Properties predicted by machine learning for real and hypothetical materials (not first-principles results).

formula  functional  remark  cation coordination number (mean)
amorphous Zr48Al43Hf9 oxide  ML-r²SCAN+rVV10  a learned potential made the glass  5.72
amorphous Ge72Ti16Ta12 oxide  ML-r²SCAN+rVV10  a learned potential made the glass  4.35
Pb0.51Bi0.38Hf0.11Ox glass  ML-r²SCAN+rVV10  a learned potential made the glass  4.55
indium zinc gallium oxide glass (In0.39Zn0.37Ga0.24O1.315)  ML-r²SCAN+rVV10  a learned potential made the glass  4.83